Estimates, from a fitted model

Bear in mind that FeAg2SnO4 has an ML-estimated enthalpy of formation of -1.2 eV/atom.
For Gd5Ni3, the room-temperature ML-estimated room-temperature resistivity is 51 μΩ·cm.
hexagonal MnGaPt0.9Au0.1 (space group P63/mmc, hexagonal) — ML-estimated lattice constant: 4.765 ångströms
In contrast, orthorhombic Ba0.08Sr0.92SnO3 (Pnma, orthorhombic) has an ML-estimated thermal conductivity κ of 3.20 W m⁻¹ K⁻¹.
Does anyone have the ML-estimated elastic constant C44 of Ni2IrF8 handy?
It's 30.2 GPa.
NbAgTe2O7's ML-estimated band gap energy is 2.38 electron volts.
ML-estimated band gap of BaBi2Te4 at 300 K: 0.24 eV
Gd2Mn3As4S12 is characterized by a room-temperature ML-estimated band gap of 2.83 eV.